Machine-learning estimates, not calculations

monoclinic HfO2 (P21/c), nearest-neighbour configuration of Si occupying one Hf site and the Cr_i defect by ML-predicted HSE06 (remark: shallow levels aren't counted) -> transition level above valence band (+2/+1) 2.95 eV
zircon (ZrSiO4), complex of a single W atom replacing Si and the Cu interstitial at nearest-neighbour separation by ML-estimated HSE06 (remark: shallow levels aren't counted) -> transition level above valence band (+2/+1) 3.66 eV
α-Al2O3, complex of Ag substituting for Al and Sr on the Al sublattice at nearest-neighbour separation by estimated HSE06 (remark: shallow levels aren't counted) -> +1/0 thermodynamic level (from VBM) 0.89 eV
monoclinic ZrO2, nearest-neighbour pair of the Cu interstitial and one N atom in an interstitial position by ML-estimated HSE06 (remark: shallow levels aren't counted) -> transition level above valence band (+2/+1) 2.24 eV
beta-Ga2O3 (C2/m), Li at a Ga site paired with substitutional Ni on the Ga sublattice by ML-estimated HSE06 (remark: shallow levels aren't counted) -> position of the 0/-1 level above the VBM 1.49 eV
zinc-blende GaAs, Ba on Ga's site next to Be on Ga's site by surrogate HSE06 (remark: shallow levels aren't counted) -> ε(-1/-2) referenced to the valence band edge 0.72 eV
rutile GeO2 (P42/mnm), first-neighbour pair formed by Ta at a site normally held by Ge and a single C atom replacing O by surrogate HSE06 (remark: shallow levels aren't counted) -> transition level above valence band (+5/+3) 1.08 eV
4H-SiC, complex of As replacing a C atom and substitutional Ta on the C sublattice by ML-estimated HSE06 (remark: shallow levels aren't counted) -> thermodynamic +3/+2 level above the valence band 0.02 eV
α-quartz SiO2, 1NN complex of B occupying one Si site with an extra N atom between lattice sites by ML-HSE06 (remark: shallow levels aren't counted) -> E(+2/+1) − E_VBM 0.42 eV
wurtzite AlN, Ag atom occupying an Al site next to Sc on the Al site by surrogate HSE06 (remark: shallow levels aren't counted) -> transition level above valence band (+1/0) 0.33 eV
bixbyite In2O3 (Ia-3), nearest-neighbor pair of yttrium on the indium site and arsenic on the indium site by ML-predicted HSE06 (remark: shallow levels aren't counted) -> position of the +2/0 level above the VBM 2.29 eV
β-Si3N4, Ta occupying one Si site paired with substitutional Se on the N site at nearest-neighbour distance by ML-HSE06 (remark: shallow levels aren't counted) -> E(+2/+1) − E_VBM 2.71 eV
crystalline InGaZnO4, with Ga and Zn ordered in rows, N_O substitutional defect paired with Mn on the Ga sublattice at nearest-neighbour distance by estimated HSE06 (remark: shallow levels aren't counted) -> transition level above valence band (+5/+4) 0.36 eV
C (Fd-3m), beryllium replacing a carbon atom next to an extra, interstitial beryllium atom by surrogate HSE06 (remark: shallow levels aren't counted) -> transition level above valence band (0/-1) 2.25 eV